Estimated by a model fitted to DFT

crystal	theory	interfacial work of separation [J/m²]
BaNbO3(110) covered by Os(0001)	estimated r²SCAN+rVV10	1.89